{"compound": "Ca₈Si₄Cl₆O₁₃", "space_group": "Cm, #8", "method": "ML-r²SCAN", "hole effective mass mh* [mₑ]": 10}
{"compound": "CsHBr₂", "space_group": "P1, #1", "method": "ML-r2SCAN+rVV10", "remark": "without LO-TO splitting", "highest phonon wavenumber at q = 0 (without LO–TO splitting) [cm^-1]": 1202}
{"compound": "La₂Y₄H₁₂Pd₃", "space_group": "Cc, #9", "method": "ML-r²SCAN", "electron effective mass [mₑ]": 1.7}
{"compound": "zircon-type ZrSiO₄ (110) on top of chalcopyrite MgGeAs₂ (100)", "method": "ML-r2SCAN+rVV10", "remark": "this method failed a lab check", "work of interfacial separation [J m⁻²]": 0.7}
{"compound": "cubic LaP (100) covered by cubic Ni₃Ge (100)", "method": "ML-r2SCAN+rVV10 with HSE06 band edges", "remark": "this method failed a lab check", "φBn [eV]": -0.4}
{"compound": "crystalline Mo3HfC4 on amorphous ZrO2", "method": "ML-r²SCAN", "remark": "a learned potential made the glass; this method failed a lab check", "EWF [eV]": 4.1}
{"compound": "AcZnO₂", "space_group": "P4/mmm, #123", "method": "ML-r²SCAN", "K0 [GPa]": 125}
{"compound": "amorphous Te₃₆Sb₃₂Se₂₇Ag₅", "method": "ML-r2SCAN+rVV10", "remark": "a learned potential made the glass", "energy of formation from the elements [eV per atom]": -0.1}
{"compound": "ZnAuGa", "space_group": "P6̄2m, #189", "method": "ML-r2SCAN+rVV10", "K0 [GPa]": 105}
{"compound": "WAl₂Co", "space_group": "Fm3̄m, #225", "system": "(311) slab", "method": "ML-r²SCAN", "vacuum work function [eV]": 4.4}
{"compound": "ZrPdCuAl", "space_group": "P6₃mc, #186", "system": "(112̄0) slab", "method": "ML-r²SCAN", "vacuum work function [eV]": 4.4}
{"compound": "Ga(OH)₃", "space_group": "P2₁2₁2₁, #19", "method": "ML-r²SCAN", "remark": "without LO-TO splitting", "highest phonon wavenumber at q = 0 (without LO–TO splitting) [cm^-1]": 3490}